Estimates, from a fitted model

# ML-estimated energy gap [eV]; ML-estimated thermal conductivity [W/(m K)]
AlGaP$_{1.95}$As$_{0.05}$ | 2.34 24.0
Mg$_3$Sn$_2$K$_2$S$_8$ | 2.75 1.45
SnAg$_2$CdSe$_4$ | 1.05 0.80
HfAs$_{0.06}$P$_{1.94}$Se$_6$ | 1.74 1.58
Ca$_{0.1128}$Ba$_{1.7672}$Ta$_{15}$O$_{32}$ | 0.28 2.57
MnLa$_2$As$_2$O$_5$ | 1.61 2.50
Sr$_2$Te$_3$As$_3$I$_7$ | 1.49 0.439
Zn$_{0.3}$Cd$_{0.7}$Te | 1.70 2.57
AgAu$_{0.04}$I$_{0.96}$ | 2.55 0.244
Na0.28Li0.72H | 5.44 5.5
MoS$_{1.09}$Se$_{0.91}$ | 1.71 35.9
Gd$_{2.1}$In$_{1.9}$S$_6$ | 1.65 1.14
Tl$_{0.94}$K$_{0.06}$S (space group C2, monoclinic) | 1.30 0.50
Ba2InSbO6 | 3.08 5.9
Cs₂Te₄DyAg₃ | 1.55 0.392
Os$_4$Co$_2$O$_{11}$ | 0.49 19.2